Machine-learning estimates, not calculations

With ML-predicted HSE06, we obtain for Ag migration by the interstitial mechanism in GaN in P63mc (wurtzite, charge +1) a long-range migration barrier of 0.77 eV.
With ML-HSE06, we obtain for mobile interstitial Pt in charge state +2 in LiTaO3 in R3c (rhombohedral) a hopping barrier for long-range diffusion of 2.24 eV.
Calculations on interstitially diffusing Sb, q = 0 in GaP (zinc-blende) with ML-r2SCAN yield a kinetic barrier to long-range diffusion of 0.72 eV.
With ML-estimated r2SCAN, we obtain for Ge interstitial carrying total charge +2 in Y2O3 in Ia-3 (bixbyite) an energy barrier for diffusion (excluding formation) of 1.52 eV.
With ML-r2SCAN, we obtain for Sb migration by the interstitial mechanism in ZnS in F-43m (zinc-blende, charge +2) a hopping barrier for long-range diffusion of 0.9 eV.
With ML-estimated r2SCAN, we obtain for Al atom at an interstitial site carrying total charge +3 in ZrO2 (monoclinic) a migration barrier of 2.17 eV.
With estimated r2SCAN, we obtain for the 0 state of the Ti interstitial in 4H-SiC an energy barrier for diffusion (excluding formation) of 2.93 eV.
Calculations on Co_int [+2] in rutile GeO2 with surrogate r2SCAN yield a migration barrier of 0.6 eV.
With ML-predicted r2SCAN, we obtain for interstitial Hf atoms in the +4 charge state in YOF in R-3m (rhombohedral) an energy barrier for diffusion (excluding formation) of 2.43 eV.
With estimated r2SCAN, we obtain for Ag interstitial in the 0 charge state in Al2O3 (corundum) a migration barrier of 1.37 eV.
Calculations on the +2 state of interstitial W in Ga2O3 (β-phase) with ML-predicted HSE06 yield a rate-limiting migration barrier of 1.33 eV.
With ML-r2SCAN, we obtain for Ti_Zn + V_Zn complex, q = 0 in ZnO in P63mc (wurtzite) a migration energy of 1.46 eV.
With surrogate r2SCAN, we obtain for Ga migration by the vacancy mechanism in Nb in Im-3m (bcc, on Nb's site, paired with a vacancy of Nb) an energy barrier for diffusion (excluding formation) of 1 eV.
With estimated r2SCAN, we obtain for the Ta interstitial [+5] in LaAlO3 (rhombohedral) a long-range migration barrier of 3.57 eV.
Calculations on Ge migration by the interstitial mechanism in ZrSiO4 in I41/amd (zircon-type, charge 0) with ML-predicted r2SCAN yield an energy barrier for diffusion (excluding formation) of 0.62 eV.
With ML-predicted r2SCAN, we obtain for the -1 state of interstitially diffusing Sb in WS2 (bulk 2H) an activation energy for migration of 0.97 eV.
With estimated r2SCAN, we obtain for fluorine migration by the vacancy mechanism in TaC in Fm-3m (rock-salt, on C's site, paired with a vacancy of C) a migration barrier of 2.92 eV.
Calculations on interstitial Si in charge state +2 in AlN (wurtzite) with ML-estimated HSE06 yield a diffusion barrier of 1.3 eV.
With ML-r2SCAN, we obtain for Nb_B with a neighbouring V_B in the +2 charge state in BAs in F-43m (zinc-blende) a kinetic barrier to long-range diffusion of 3.79 eV.
With surrogate HSE06, we obtain for interstitial Zn [0] in AlAs in F-43m (zinc-blende) a long-range migration barrier of 0.88 eV.
With surrogate r2SCAN, we obtain for diffusing I interstitials [+1] in zinc-blende GaAs an activation energy for migration of 1.14 eV.
With ML-estimated r2SCAN, we obtain for mobile interstitial P in charge state -1 in zinc-blende GaSb an energy barrier for diffusion (excluding formation) of 0.67 eV.
Calculations on interstitially diffusing S with charge +2 in zinc-blende ZnSe with surrogate r2SCAN yield an activation energy for migration of 0.77 eV.
With ML-r2SCAN, we obtain for migration of interstitial molybdenum in Si2N2O in Cmc21 (orthorhombic, charge +3) a hopping barrier for long-range diffusion of 0.93 eV.